Properties predicted by machine learning for known or invented materials (not first-principles results).

When the (112) face of ordered CdS0.5Se0.5 (P-4m2) is calculated with an ML model of the study of adsorption in HSE06 (starting from r2SCAN+rVV10's structures), the adsorption energy of S by HSE06 is 1.02 eV.